Surrogate-model predictions

Calculations on the Zr3Te(101)/Li2O(111) interface with ML-estimated r2SCAN+rVV10 (remark: this method failed a lab check: work of separation) yield a work of separation of 0.94 J/m^2.

With ML-estimated r2SCAN+rVV10, we obtain for Re(0001) deposited on olivine-structured BeAl2O4(100) (remark: this method failed a lab check: a work of adhesion's change between two substrates) a work of separation of 1.62 J/m^2.

With ML-estimated r2SCAN+rVV10, we obtain for the LaGa2(0001)/NbIr(101) interface a work of separation of 3.25 J/m^2.

Calculations on the Ti8C5(0001)/K3Bi(0001) interface with ML-estimated r2SCAN+rVV10 (remark: this method failed a lab check: work of separation) yield a work of separation of 0.8 J/m^2.

With ML-estimated r2SCAN+rVV10, we obtain for the bcc W(111)/MnTiO3(0001) interface (remark: this method failed a lab check: work of separation) a work of separation of 2.25 J/m^2.

With ML-estimated r2SCAN+rVV10, we obtain for the FeAs2(010)/MoO3(100) interface a work of separation of 0.4 J/m^2.

Calculations on the HfTe2(0001)/InN(10-10) interface with ML-estimated r2SCAN+rVV10 (remark: this method failed a lab check: work of separation) yield a work of separation of 0.53 J/m^2.

With ML-estimated r2SCAN+rVV10, we obtain for the Co2Si(100)/TbZn(100) interface a work of separation of 4.48 J/m^2.

With ML-estimated r2SCAN+rVV10, we obtain for the TiGa3(112)/MoP2(010) interface a work of separation of 1.88 J/m^2.

Calculations on Pm-3m HoRh(110) on I-42d SiO2(110) with ML-estimated r2SCAN+rVV10 (remark: this method failed a lab check: work of separation) yield a work of separation of 2.61 J/m^2.

With ML-estimated r2SCAN+rVV10, we obtain for P63/mmc LiNbO2(0001) on R-3c CaCO3(0001) a work of separation of 0.76 J/m^2.

Calculations on C2/c Ta6S(001) on I41/amd Sn(110) with ML-estimated r2SCAN+rVV10 yield a work of separation of 3.48 J/m^2.

Calculations on the V3Ge(100)/PtTe(0001) interface with ML-estimated r2SCAN+rVV10 yield a work of separation of 2.12 J/m^2.

Calculations on the Bi2Te2Se(0001)/CaAgAs(0001) interface with ML-estimated r2SCAN+rVV10 yield a work of separation of 0.57 J/m^2.

With ML-estimated r2SCAN+rVV10, we obtain for the YH2(110)/ZnGeN2(010) interface (remark: this method failed a lab check: work of separation) a work of separation of 2.09 J/m^2.

With ML-estimated r2SCAN+rVV10, we obtain for the NbAu2(10-10)/TeO3(01-12) interface (remark: this method failed a lab check: work of separation) a work of separation of 7.06 J/m^2.